Surrogate-model predictions

[surrogate r²SCAN+rVV10] body-centered cubic Na(100)/rutile-type IrO₂(100) interface: work of separation = 2.71 J/m²